Calculated results with some random noise added

Compound, Symmetry, System, Theory, Migration barrier (along [0 0 1]) [eV]
HfO2, Pca21, "interstitially diffusing He, q = 0, polar orthorhombic", approximate HSE06, 1.31